Machine-learning estimates, not calculations

hexagonal Na$_3$Sb(0001) with a cubic InSb(110) overlayer; ML-r2SCAN+rVV10; interfacial work of separation: 0.49 J/m2
cubic Ca(110) with an orthorhombic Cu$_3$Sn(100) overlayer; ML-r2SCAN+rVV10; interfacial work of separation: 1.95 J/m2
tetragonal GeO$_2$(100) with a rhombohedral LaCuO$_3$(01$\bar{1}$2) overlayer; ML-r2SCAN+rVV10 (remark: this method failed a lab check: work of separation); interfacial work of separation: 0.89 J/m2
Fm-3m ZrN(100) on P-4m2 AlGaAs2(112) [zincblende (110)]; ML-r2SCAN+rVV10 (remark: this method failed a lab check: work of separation); interfacial work of separation: 1.29 J/m2